NaSbO₃/LaSc₀.₅In₀.₅O₃ heterojunction grown on BaSnO₃(001) / an ML model of a dielectric-dependent hybrid + spin-orbit coupling (remark: this method failed a lab check) / conduction band discontinuity ΔEc (positive if higher in the second layer) 3.9 eV
MgZn₇S₄O₂₀ (P2₁, monoclinic) / ML-DFT (r2SCAN) / E_f -1.7 eV atom⁻¹
TiIr on InGaP2(110) / ML-DFT (r2SCAN) / interfacial energy 0.5 J m⁻²
EuMoF₆ (R-3, rhombohedral) / ML-hybrid DFT (HSE06) / estimated energy band gap 0.8 eV
TmN (Fm-3m) / ML-DFT (r2SCAN) / ion-clamped dielectric constant 10
Ba3Sb2S7 (C2/c), C on S's site, in the growth that favours it most / ML-r2SCAN+rVV10 with HSE06 band edges (remark: further charges may be stable) / defect formation enthalpy with the Fermi energy at midgap 4.2 eV
Ba₄Nb₂O₉ (P6₃/m, hexagonal), Tm_{Ba} defect / ML-r2SCAN with HSE06 band edges (remark: further charges may be stable; 4f levels left out) / E(+1/0) - E_VBM 4.1 eV
LiMgTiSbO6 (R3) / ML-DFT (r2SCAN) (remark: without LO-TO splitting) / highest-frequency Γ mode without LO–TO splitting 756 cm⁻¹
LuYAl₂O₆ (Pmn2₁, orthorhombic), (0 1 0) slab, from the bulk band edges / ML-DFT (r2SCAN) / ionization potential (IP) 7.1 eV
NbCu2O4 (I41/a) / ML-DFT (r2SCAN) (remark: without LO-TO splitting) / highest-frequency Γ mode without LO–TO splitting 729 cm⁻¹
amorphous Se37Sn33In18Zn12 oxide / ML-r2SCAN+rVV10 (remark: a learned potential made the glass) / E 75 GPa
PdMn(CO3)2 (R-3), (0001) surface, from the bulk band edges / ML-hybrid DFT (HSE06) / ionization potential (IP) 6.2 eV
CuNiFeKrS₄ (P2₁/c, monoclinic) / ML-r2SCAN+rVV10 / estimated energy band gap 0.1 eV
cubic SrTiO₃(110)/rhombohedral Sb₂Te₂Se(0001) interface / ML-r2SCAN+rVV10 (remark: this method failed a lab check) / work of separation (WoS) 0.3 J m⁻²
BaTi₀.₅Ge₀.₅O₃/SrHfO₃ heterojunction grown on NdGaO₃(001) / an ML model of a dielectric-dependent hybrid + spin-orbit coupling (remark: this method failed a lab check) / conduction band discontinuity ΔEc (positive if higher in the second layer) 1.4 eV
Ta3CoB5 (Amm2), (001) surface / ML-DFT (r2SCAN) / surface formation energy 2.8 J m⁻²
NaAgGeO₃ (P2₁2₁2₁, orthorhombic) / ML-DFT (r2SCAN) / estimated energy band gap 1.5 eV
melt-quenched amorphous 75.8ZrO₂·16.1Al₂O₃·4.3La₂O₃·3.7Y₂O₃ / ML-r2SCAN+rVV10 (remark: a learned potential made the glass) / ΔE_form -3.6 eV atom⁻¹
trigonal Er₂O₂Se(0001) on top of rhombohedral Bi₂Te₃(0001) / ML-r2SCAN+rVV10 with HSE06 band edges (remark: 4f levels left out) / valence band discontinuity ΔEv (positive if higher in the film) 0.5 eV
cubic BaNbO₃(100)/hexagonal V₂GaC(0001) interface / ML-r2SCAN+rVV10 (remark: this method failed a lab check) / work of separation (WoS) 2.8 J m⁻²
YHTe (P-6m2, hexagonal) / ML-DFT (r2SCAN) / electron effective mass m* 0.4 m0
rhombohedral SrZrN₂(10-14)/trigonal B₂O₃(01-11) interface / ML-r2SCAN+rVV10 (remark: this method failed a lab check) / work of separation (WoS) 1.0 J m⁻²
MgZn4S5 (P3m1) / ML-DFT (r2SCAN) / mh* 1.4 m0
HfZrRuGe (F-43m) / ML-DFT (r2SCAN) / E_f -0.5 eV atom⁻¹
terbium sesquioxide (Pbcn, orthorhombic), (1 0 0) slab / ML-DFT (r2SCAN) (remark: 4f levels left out) / ionization potential (IP) 4.7 eV
Hg₂WMoO₈ (Pc, monoclinic), Li_{Hg} defect / an ML model of the study of a defect (r2SCAN, against HSE06's band edges, with one trapped carrier's self-interaction removed) (remark: further charges may be stable) / ΔEf of the defect at midgap under optimal growth conditions for its formation 0.8 eV
Sb(0001) on KBr(001) (rock salt structure) / ML-r2SCAN+rVV10 with HSE06 band edges / electron Schottky barrier 3.1 eV
TeSe₂ (C2/c, monoclinic), As_{Se} defect, in the growth that favours it most / ML-r2SCAN+rVV10 with HSE06 band edges (remark: further charges may be stable) / defect formation enthalpy with the Fermi energy at midgap 0.7 eV
monoclinic La₂SiO₅(010) on top of rhombohedral ScCl₃(0001) / ML-r2SCAN+rVV10 with HSE06 band edges / valence band discontinuity ΔEv (positive if higher in the film) 2.0 eV
KSc₁₂Mn₄Zn₃As₁₂ (P4/mmm, tetragonal), (2 0 1) slab / ML-DFT (r2SCAN) / workfunction 3.7 eV
cubic Pd(111)/orthorhombic V₃B₄(001) interface / ML-r2SCAN+rVV10 (remark: this method failed a lab check) / work of separation (WoS) 4.8 J m⁻²
LiNiSi (P4/nmm, tetragonal) / ML-DFT (r2SCAN) / estimated energy band gap 0.0 eV